Machine-learning estimates, not calculations

[ML-predicted HSE06] α-Al2O3, Fe substituting for Al with La on the Al sublattice as its nearest neighbour (remark: shallow levels aren't counted): +2/+1 ionization level above the VBM = 0.59 eV
[ML-estimated HSE06] zinc-blende BN, complex of one B atom in place of a host N atom and the In-on-B substitution at nearest-neighbour separation (remark: shallow levels aren't counted): +2/+1 charge-state transition energy above the VBM = 0.88 eV
[ML-estimated HSE06] baddeleyite-type HfO2, In on Hf's site next to a vacancy of Hf (remark: shallow levels aren't counted): ε(-1/-3) referenced to the valence band edge = 2.12 eV
[surrogate HSE06] hafnon, HfSiO4, nearest-neighbour pair of the In-on-Si substitution and one Cl atom in an interstitial position (remark: shallow levels aren't counted): ε(+1/0) − E_V = 0.98 eV